Estimates, from a fitted model

# ML-estimated formation enthalpy [eV/atom]; ML-estimated thermal conductivity k [W/mK]; ML-estimated volume per atom [Å³]; ML-estimated bulk modulus [GPa]
YF2: -3.7, 10.0, 14.71, 85
As0.2Sb0.8S1.97: -0.22, 1.19, 24.0, 24.4
Ca2PdO4: -2.2, 4.19, 12.34, 133
MgFe₂P₂: -0.62, 6.3, 13.18, 98
Mg3B6H2O13: -2.6, 4.33, 8.72, 90
Ce₂FeN₃: -1.5, 7.4, 13.50, 163
Eu₁₅ErO₂₄: -3.5, 3.54, 15.70, 133
HoO₂: -3.4, 5.2, 12.44, 178
YbRhO3: -2.3, 5.6, 11.06, 198
CsBrO2F2: -1.2, 0.61, 20.5, 12.9
BaSe₁₃: -0.25, 0.53, 28.7, 16.7
ScNi₃: -0.43, 26.9, 12.80, 150
Al₂₂O₅: -0.77, 20.2, 16.38, 90
SiN (silicon mononitride): -1.2, 101, 12.03, 87
Pd₂WBi: -0.09, 15.1, 17.19, 158
OF₄O₃: -0.08, 2.27, 14.72, 4.48